Estimates from a network trained on simulations for real and hypothetical materials.

formula, symmetry, functional, absorptive part of the interband relative permittivity at 1 eV
AgCu3, "P21/m, #11", ML-r2SCAN meta-GGA, 2.5
AgSe5Y6, "C2/m, #12", ML-r2SCAN meta-GGA, 32
LuNi4Sn2, "Cmmm, #65", ML-r2SCAN meta-GGA, 32
Ta12W, "R-3m, #166", ML-r2SCAN meta-GGA, 43
Cu7Al, Fm-3m, ML-r2SCAN meta-GGA, 13
Ag4IrZn5, "P4/mmm, #123", ML-r2SCAN meta-GGA, 32
InAu6Al, Amm2, ML-r2SCAN meta-GGA, 32
Sn4Cu3, I4/mmm, ML-r2SCAN meta-GGA, 57
GeMoV6, "P-1, #2", ML-r2SCAN meta-GGA, 58
Fe5GaW4, "P4/mmm, #123", ML-r2SCAN meta-GGA, 48
AgZn7, "Fm-3m, #225", ML-r2SCAN meta-GGA, 46
N2Ni4Sr, "R-3m, #166", ML-r2SCAN meta-GGA, 23